Q: What does ML-r²SCAN+rVV10 give for orthorhombic Cd$_{11}$WAs$_{24}$ (space group C222)?
A: The ε″ (interband, 0.5 eV) is 3.53.